Machine-learning estimates, not calculations

{"formula": "orthorhombic Si2N2O", "case": "diffusing S interstitials in charge state +2", "xc": "estimated r2SCAN", "kinetic barrier to long-range diffusion [eV]": 0.95}
{"formula": "HfSiO4", "sg": "I41/amd", "case": "+1 state of mobile interstitial Sc, zircon-type", "xc": "ML-predicted r2SCAN", "energy barrier for diffusion (excluding formation) [eV]": 0.23}
{"formula": "wurtzite BeO", "case": "one Ga atom in place of a host O atom with B on the Be sublattice as its nearest neighbour", "xc": "ML-estimated HSE06", "complex binding energy, B_Be(+1) + Ga_O(-1) → B_Be–Ga_O(0) [eV]": 2.81}
{"formula": "zinc-blende InP", "sg": "F-43m", "case": "C_P-Y_In pair", "xc": "surrogate HSE06", "binding energy for E_F pinned at the valence band's top [eV]": 0.15}
{"formula": "Pt", "case": "He_i, fcc", "xc": "estimated r2SCAN", "migration barrier [eV]": 0.56}
{"formula": "bulk 2H-MoS2", "case": "Y-on-Mo substitution in the first coordination shell of one Nb atom in place of a host Mo atom", "xc": "ML-estimated HSE06", "remark": "shallow levels aren't counted", "thermodynamic charge transition level (-2/-3) from the valence band [eV]": 1.04}
{"formula": "zinc-blende GaAs", "case": "nearest-neighbour configuration of substitutional Mg on the Ga site and the Mn_i defect", "xc": "ML-predicted HSE06", "binding energy (positive if they attract) (Mg_Ga(-1) + Mn_i(+1) → Mg_Ga–Mn_i(0)) [eV]": 0.57}
{"formula": "InGaZnO4", "case": "diffusing S interstitials in charge state -2, ordered crystalline", "xc": "ML-HSE06", "diffusion barrier [eV]": 1.26}
{"formula": "diamond", "case": "interstitial Cr atom carrying total charge 0", "xc": "ML-estimated r2SCAN", "long-range migration barrier [eV]": 2.66}
{"formula": "In0.5Ga0.5As, with In and Ga in alternate (001) planes (the real alloy is mostly random)", "case": "Al on In's site next to interstitial Cl", "xc": "ML-estimated HSE06", "remark": "shallow levels aren't counted", "+1/-1 level relative to the VBM [eV]": 0.45}
{"formula": "m-ZrO2", "case": "nearest-neighbour configuration of Ca on the Zr sublattice and the Fe_i defect", "xc": "ML-estimated HSE06", "charge-neutral pair binding energy [eV]": 4.77}
{"formula": "wurtzite ZnO", "case": "Al_Zn-Be_i complex", "xc": "ML-estimated HSE06", "binding energy of the pair in charge state +3 [eV]": -1.15}
{"formula": "alpha-Al2O3", "sg": "R-3c", "case": "P substituting for O immediately neighbouring the Sr_Al substitutional defect", "xc": "surrogate HSE06", "binding energy of the neutral pair [eV]": 2.95}
{"formula": "Si3N4", "case": "Zr interstitial [+4], β-phase", "xc": "ML-predicted r2SCAN", "migration barrier [eV]": 0.84}
{"formula": "quartz-type GeO2", "case": "Co atom at an interstitial site beside S on the O site", "xc": "ML-HSE06", "binding energy (positive if they attract) (Fermi level at mid-gap) [eV]": 0.2}
{"formula": "hexagonal La2O3", "case": "nearest-neighbour configuration of a single C atom replacing La and a single Mg atom replacing La", "xc": "estimated HSE06", "remark": "shallow levels aren't counted", "(-4/-6) level measured from the valence band maximum [eV]": 4.51}